Estimates, from a fitted model

# ML-estimated coefficient of linear thermal expansion [10⁻⁶ K⁻¹]; ML-estimated formation enthalpy per atom [eV/atom]
Gd2Cu2GeO7 | 8.9 -2.4
Cu₇.₉₂Pd₀.₀₈Si (copper palladium silicide) | 16.2 -0.06
PH₆C₃N (#15) | 29.7 -0.02
Ti-Be compound TiBe₁₃ | 9.2 -0.16
SrSm₂O₄ (strontium samarium oxide) | 11.4 -3.6
SrGeF₆ | 21.9 -3.3
GaCr2Ir | 10.6 -0.28
ZrCo₂Ru₂O₉ (zirconium cobalt ruthenium oxide) | 7.6 -1.7
CsK3Te2 | 32.2 -1.2
C₁₂Co₅Ru₈ (#12) | 7.5 0.14
V0.9Fe0.1 | 9.0 -0.07
AlCoRe4O17 | 11.5 -1.8
Sc₂N₃ (scandium nitride) | 9.4 -1.6
CuKS (copper potassium sulfide) (#36) | 26.0 -0.9
Ca₃WN₄ (calcium tungsten nitride) | 11.4 -1.2
AlRu2Au | 9.7 -0.23
AlH₉C₃ | 26.3 -0.14
Li₂Sn₂O₃ (lithium tin oxide) | 17.7 -1.7
Ba₂Nb₀.₉₅Hf₀.₀₅N₃ (barium niobium hafnium nitride) | 11.5 -1.2
Cs₀.₈K₀.₂AlS₂ (cesium potassium aluminum sulfide) | 25.0 -1.6
Li₂.₁₁Fe₀.₈₉N (lithium iron nitride) | 18.1 -0.42
NiNb₂La₄Sr₃O₁₅ | 11.4 -3.3
Sr₂LaTaO₆ (strontium lanthanum tantalum oxide) | 8.5 -3.4
Cu₀.₂₉₇Na₀.₀₀₇₄Ag₀.₇₂₈₆In₁.₀₁₁Te₁.₉₅₆ | 7.8 -0.30